Surrogate-model predictions

When Fm-3m Pt(100) on Pm-3m TaIr3(110) is calculated with ML-predicted r²SCAN+rVV10, the ideal work of separation is 6.08 J/m^2.

When hexagonal praseodymium bromide (10-10) deposited on trigonal CaMg$_2$Sb$_2$(0001) is calculated with ML-predicted r²SCAN+rVV10, the ideal work of separation is 0.33 J/m^2.